Surrogate-model predictions for real and hypothetical materials (not calculations):

When the LaxY1−xInO3 (x = 0.5)/CaTiO3 heterojunction, strained to KTaO3 (001) is calculated with an ML model of a dielectric-dependent hybrid with spin–orbit coupling (remark: this method failed a lab check), the hole barrier from La0.5Y0.5InO3 into CaTiO3 is 0.06 eV.